Estimates for ideal, clean interfaces

NiGe(101) on Pt₃Te₄(0001); ML-predicted r²SCAN+rVV10; ideal work of separation (W_sep): 1.38 J/m2
Pm-3m HoRh(110) on Pm-3n V3Si(100); ML-predicted r²SCAN+rVV10; ideal work of separation (W_sep): 3.44 J/m2